Surrogate-model predictions

According to estimated HSE06, Al on the Hf site next to an I atom occupying an O site in monoclinic HfO2 (remark: shallow levels aren't counted) has a +2/0 ionization level above the VBM of 1.53 eV.

At the ML-HSE06 level, B on Al's site next to Br on N's site in wurtzite AlN shows a charge-conserving binding energy for B_Al(0) + Br_N(0) → B_Al–Br_N(0) of 1.46 eV.

According to ML-estimated HSE06, Sc on Zr's site next to interstitial Na in HfZrO4 (Pc) (an ordered alloy) has a binding energy (Fermi level at the conduction band's bottom) of 0.1 eV.

According to surrogate HSE06, C occupying one Si site paired with the Li_i defect at nearest-neighbour distance in α-quartz SiO2 (remark: shallow levels aren't counted) has a (0/-1) level measured from the valence band maximum of 5.82 eV.

At the ML-estimated HSE06 level, the first-neighbour pair formed by the As_B substitutional defect and one H atom in an interstitial position in zinc-blende BN (remark: shallow levels aren't counted) shows a +1/0 level relative to the VBM of 4.74 eV.

According to ML-estimated HSE06, an Al_Ge substitution next to Na substituting for Ge in quartz-type GeO2 has a binding energy (Fermi level at mid-gap) of 0.23 eV.

According to ML-HSE06, Ca on Ga's site next to Mo on Ga's site in β-Ga2O3 (remark: shallow levels aren't counted) has a transition level below conduction band (+1/0) of 1.74 eV.

According to surrogate HSE06, the Ca_Zr substitutional defect next to the Co_i defect in baddeleyite (ZrO2) has an energy released by the reaction Ca_Zr(-2) + Co_i(-1) → Ca_Zr–Co_i(-3) of 0.1 eV.

According to estimated r2SCAN, diffusing Se interstitials [+2] in SrTiO3 (I4/mcm) (tetragonal) has an activation energy for migration of 1.11 eV.

At the ML-predicted HSE06 level, a Sn atom occupying an Al site paired with Ta in place of one Al atom in alpha-Al2O3 (R-3c) shows a binding energy associated with Sn_Al(-1) + Ta_Al(+1) → Sn_Al–Ta_Al(0) of 1.6 eV.

At the surrogate HSE06 level, C on As's site next to Sr on Ga's site in zinc-blende GaAs (remark: shallow levels aren't counted) shows a E_C − ε(0/-1) of 1.06 eV.

At the estimated HSE06 level, As on C's site next to B on C's site in 4H-SiC (remark: shallow levels aren't counted) shows a transition level for +1/0 relative to the VBM of 0.44 eV.

At the ML-HSE06 level, a single Zr atom replacing Sc paired with one Ni atom in place of a host Sc atom at nearest-neighbour distance in cubic Sc2O3 shows a binding energy (positive if they attract) (Ni_Sc(-1) + Zr_Sc(+1) → Ni_Sc–Zr_Sc(0)) of 0.4 eV.

According to estimated HSE06, C at a site normally held by O and the F-on-O substitution on neighbouring sites in HfSiO4 (I41/amd) (remark: shallow levels aren't counted) has a thermodynamic +7/+5 level above the valence band of 1.35 eV.

According to ML-predicted HSE06, Te substituting for O next to C substituting for La in hexagonal La2O3 has a binding energy (positive if they attract) (C_La(+1) + Te_O(0) → C_La–Te_O(+1)) of 2.37 eV.